Surrogate-model predictions

With ML-predicted r²SCAN+rVV10, we obtain for ZnPdF6 (0001) covered by RbTbSe2 (10-14) a work of separation per unit area of 1.24 J/m2.
With ML-predicted r²SCAN+rVV10, we obtain for PtSe2 (0001) covered by Nb3Te (111) a work of separation per unit area of 2.28 J/m2.
Calculations on rhombohedral CuAlO2 (01-12) covered by Sn (101) with ML-predicted r²SCAN+rVV10 (remark: this method failed a lab check: work of separation) yield a work of separation per unit area of 0.58 J/m2.
Calculations on P2/c InTaO4(110) on R-3c LaAlO3(11-20) with ML-predicted r²SCAN+rVV10 yield a work of separation per unit area of 1.7 J/m2.
With ML-predicted r²SCAN+rVV10, we obtain for Ti2GaN (10-10) covered by TaN (10-11) [P-6m2] a work of separation per unit area of 2.28 J/m2.
With ML-predicted r²SCAN+rVV10, we obtain for Ba2Nb5O9 (001) covered by Na (110) a work of separation per unit area of 0.99 J/m2.
Calculations on I-42d CuAlTe2(001) on I-42d AgGaSe2(101) with ML-predicted r²SCAN+rVV10 yield a work of separation per unit area of 0.75 J/m2.
With ML-predicted r²SCAN+rVV10, we obtain for Zr2Si (101) covered by K (100) a work of separation per unit area of 0.79 J/m2.
Calculations on Au (001) on NiSi2 (110) with ML-predicted r²SCAN+rVV10 (remark: this method has passed no lab check, and failed one on pairs that react) yield an interface separation energy of 2.46 J/m2.
Calculations on PbS (110) covered by Cu2CdGeTe4 (110) with ML-predicted r²SCAN+rVV10 yield a work of separation per unit area of 0.72 J/m2.
With ML-predicted r²SCAN+rVV10, we obtain for I4/mmm Ca4Sb2O(001) on R-3m CuCrO2(1-102) a work of separation per unit area of 0.94 J/m2.
With ML-predicted r²SCAN+rVV10, we obtain for NbB (001) covered by PrHg (110) a work of separation per unit area of 2.62 J/m2.